Predictions of a model fitted to DFT for possibly hypothetical materials.

| Compound | Space group | System | Method | Remark | Result |
|---|---|---|---|---|---|
| K2Rb2SnPtO4 | Imm2, No. 44 | - | ML-r2SCAN+rVV10 | - | predicted Eg^dir (with SOC) 1.56 eV |
| KTlBa5Nb8O26 | P2 | - | ML-r2SCAN | - | mean atomic volume 14.7 Å³ per atom |
| SrZrTi12Zn7 | P-62m | - | ML-r2SCAN | - | minimum Drude plasma frequency over polarization directions 1.10 eV |
| ZnH2Se2O8 | P21/c | - | ML-r2SCAN+rVV10 | - | atomization energy per atom 3.57 eV atom⁻¹ |
| CuP2Cl8 | C2/m, No. 12 | - | ML-r2SCAN+rVV10 | - | logarithmic volume derivative of the magnetic moment 0.07 |
| BaMg9Zn3 | C2/m, No. 12 | - | ML-r2SCAN | - | lowest plasma frequency ωp 3.80 eV |
| Ba2SbO2SI | P21/m, No. 11 | - | ML-r2SCAN + spin-orbit coupling | - | r2SCAN-calculated gap including spin-orbit effects 3.08 eV |
| Zr8O15 | Pmm2, No. 25 | at 300 K | ML-r2SCAN+U | - | CV/V 2.69 MJ/(m³ K) |
| Zr12ZnCo3Cu2 | P-6m2 | - | ML-r2SCAN | - | minimum Drude plasma frequency over polarization directions 1.85 eV |
| Ge7S10 | R32 | - | ML-r2SCAN | - | maximum effective transverse piezoelectric coefficient e31,f 0.134 C/m² |
| SrCaSn | Pnma, No. 62 | europium on the calcium site | ML-DD-RSH-CAM | further charges may be stable | (+/0) level's depth below the conduction band minimum 0.59 eV |
| BaCrFe2O6 (10-11) | P63/mmc, No. 194 | from the bulk band edges | ML-r2SCAN+U | - | electron affinity (EA) 4.35 eV |
| Si2Zn7 | Cmcm, No. 63 | - | ML-r2SCAN | - | mass density 6.06 g/cm3 |
| Sc4PtCu3 | P4/mmm, No. 123 | - | ML-r2SCAN | - | magnetization 0.040 T |
| Ti9W | P21/m, No. 11 | - | ML-r2SCAN | - | predicted Eg (with SOC) 0.00 eV |
| Ga0.8125In0.1875Sb/Ga0.0625In0.9375P interface on GaSb(001) | - | - | ML-HSE06 + spin-orbit coupling | - | predicted energy gap of In0.1875Ga0.8125Sb 0.429 eV |
| Sc3Co2Sn4 | C2/m, No. 12 | - | ML-r2SCAN | - | highest spin moment in any atom-centred sphere 1.41 Bohr magnetons |
| Sr2CoRuO6 | C2/m, No. 12 | - | ML-r2SCAN | - | hole density-of-states effective mass 3.71 m_0 |
| Ga3Sn8Bi9 | I4/mmm, No. 139 | - | ML-r2SCAN | - | 400–700 nm absorption cross section per volume of a sphere in water in the small-particle limit 6.16 μm²/μm³ |
| TlSc(SbO3)2 | C2/c | - | ML-r2SCAN shifted to the HSE06 gap | - | static refractive index n(0) 2.14 |
| MgZn4Ga3 | P4/mmm, No. 123 | - | ML-r2SCAN | - | ρ0λ along the best axis 8.2 ×10⁻¹⁶ Ω m² |
| Ba2Sr4ZrBeAlIn | P-6m2, No. 187 | - | ML-r2SCAN | - | compressional wave velocity 3.16 km/s |
| KCr5Se8 (001) | C2/m, No. 12 | - | ML-r2SCAN | - | occupied surface-state level above the bulk VBM 0.174 eV |
| UO2Br2 (uranyl bromide) | Pnma, No. 62 | - | ML-r2SCAN shifted to the HSE06 gap + spin-orbit coupling | - | Abbe value 7.7 |